Estimates, from a fitted model

Ba2Ca2Sb2O    ML-estimated static dielectric constant    23
A: Sc2N has an ML-estimated elastic constant C44 of 57 GPa.
entry: Pb0.3Sn0.7S0.23Te0.77 | ML-estimated Debye temperature | 160 K
Students should remember that AsGeFe2 has an ML-estimated lattice thermal conductivity of 2.3 W m⁻¹ K⁻¹.
Ca0.48Hg0.5Se0.52S0.5 (P63mc, no. 186) features an ML-estimated band gap of 1.95 electronvolts.
Yes — the room-temperature ML-estimated bandgap of Al0.4Ga0.6V4Se8 is 0.73 eV.
<!-- Li2CeN2 ML-estimated thermal conductivity k: 7.4 W m⁻¹ K⁻¹ -->
Typical ML-estimated energy gap of Au0.97F0.03N2: 1.33 eV
Cs2H4Pd is described by an ML-estimated ΔH_f of -0.43 eV/atom.
In the case of DyCe3, the room-temperature ML-estimated tensile modulus is 30.3 GPa.
The ML-estimated elastic constant C12 of Pt0.93Sb0.07 is 212 GPa at ambient temperature.
ML-estimated volume per atom of Rb2LiSmB2O6 at 300 K: 12.77 Å³ per atom